Estimates for ideal, clean interfaces

ML-r²SCAN+rVV10 gives the tetragonal YSi2 (103)/tetragonal NbAs (103) interface a work of separation of 1.52 J/m².